ML-r²SCAN gives melt-quenched amorphous Ta0.68Y0.32O2.18 (remark: a learned potential made the glass) a static dielectric constant ε_0 of 18.8. ML-r²SCAN predicts that melt-quenched amorphous silicon barium aluminum boron oxynitride (Ba/(Si+Ba+Al+B) = 0.06, Al/(Si+Ba+Al+B) = 0.04, B/(Si+Ba+Al+B) = 0.03, N/(N+O) = 0.42) (remark: a learned potential made the glass) has a static dielectric constant ε_0 of 6.59. ML-r²SCAN predicts that amorphous Zn42In22Mg20Al16 oxide (remark: a learned potential made the glass) has a static dielectric constant ε_0 of 12.1. ML-r²SCAN predicts that amorphous Al65Si20Y15 oxynitride with 8% N (remark: a learned potential made the glass) has a static dielectric constant ε_0 of 9.3. ML-r²SCAN predicts that amorphous Zr64Mg32Si4 oxide (remark: a learned potential made the glass) has a static dielectric constant ε_0 of 19.4. ML-r²SCAN gives melt-quenched amorphous tin zirconium oxynitride (Zr/(Sn+Zr) = 0.04, N/(N+O) = 0.91) (remark: a learned potential made the glass) a static dielectric constant ε_0 of 19.7. ML-r²SCAN predicts that melt-quenched amorphous Ti0.69Ta0.21Hf0.1O2.1 (remark: a learned potential made the glass) has a static dielectric constant ε_0 of 26.5. ML-r²SCAN gives melt-quenched amorphous Nb0.1B0.41C0.28N0.21 (ρ = 2.535 g/cm³) (remark: a learned potential made the glass) a static dielectric constant ε_0 of 12.4. ML-r²SCAN gives melt-quenched amorphous yttrium aluminum silicon oxynitride (Al/(Y+Al+Si) = 0.31, Si/(Y+Al+Si) = 0.19, N/(N+O) = 0.11) (remark: a learned potential made the glass) a static dielectric constant ε_0 of 13.2. ML-r²SCAN predicts that melt-quenched amorphous Nb0.68La0.23Bi0.06Si0.03O2.2 (remark: a learned potential made the glass) has a static dielectric constant ε_0 of 22.8. ML-r²SCAN predicts that amorphous Si64In29Ga7 oxide (remark: a learned potential made the glass) has a static dielectric constant ε_0 of 6.95. ML-r²SCAN gives amorphous B33Sr24Ge23Cu20 oxide (remark: a learned potential made the glass) a static dielectric constant ε_0 of 8.7.